These calculated values have been blurred a little, so none is exact

compound; symmetry; system; method; remark; result
monoclinic ZrO2; -; Mg on Zr's site next to Sr on Zr's site; approximate HSE06; -; binding energy (attraction positive) for Mg_Zr(-2) + Sr_Zr(-2) → Mg_Zr–Sr_Zr(-4) -0.6 eV
polar orthorhombic HfO2; -; La on Hf's site next to Sr on Hf's site; approximate HSE06; -; pair binding energy (La_Hf(-1) + Sr_Hf(-2) → La_Hf–Sr_Hf(-3)) 0.02 eV
α-Al2O3; -; Hf atom occupying an Al site paired with a Zr atom occupying an Al site; approximate HSE06; -; complex binding energy for total charge +2 -0.35 eV
wurtzite GaN; P63mc; single N vacancy next to substitutional S on the N site; approximate HSE06; -; binding energy for all-neutral constituents 1.7 eV
zinc-blende GaAs; F-43m; Be at a Ga site next to C on the As site; approximate HSE06; -; binding energy (Fermi level at the valence band's top) -0.68 eV
4H-SiC; P63mc; Cl_C-N_i pair; approximate HSE06; N_i can rearrange into a lower defect; binding energy (positive if they attract) (Fermi level at the conduction band's bottom) 2.13 eV
bixbyite In2O3; Ia-3; O interstitial beside Sn substituting for In; approximate HSE06; -; binding energy evaluated at mid-gap 0.12 eV
HfZrO4; Pc; Y on Zr's site next to interstitial H, an ordered alloy; approximate HSE06; -; reaction energy gain for Y_Zr(0) + H_i(+1) → Y_Zr–H_i(+1) -0.28 eV